- AlLiK2F6 [Fm-3m]: ML-r2SCAN energy of formation -3.5 eV/atom
- Zr2MnMgO6 [R3], temp. 300 K: ML-r2SCAN+U isotopically pure lattice thermal conductivity 7 W/(m K)
- a-Bi2O3–BaO–HfO2–B2O3 (34.5 mol% Bi2O3, 33.8 mol% BaO, 25.4 mol% HfO2, 6.3 mol% B2O3): ML-r2SCAN with HSE06's shift (remark: a learned potential made the glass; this method failed a lab check) estimated Tauc gap 3.4 eV
- N-terminated diamond(100)/IrSi interface: ML-r2SCAN interface energy 3.5 J/m²
- RhAlBeO4 [Pnma]: ML-HSE06 energy of formation -2.3 eV/atom
- C7H6FBaS [R3]: ML-r2SCAN+rVV10 mean electron mass 3 m_e
- Mg17HgAl11 [Cm]: ML-PBEsol with spin–orbit coupling phonon-limited resistivity at 300 K 24 μΩ cm
- ZnO(10-10)/VPt interface: ML-r2SCAN with HSE06 band edges (remark: this method failed a lab check) electron barrier -0.1 eV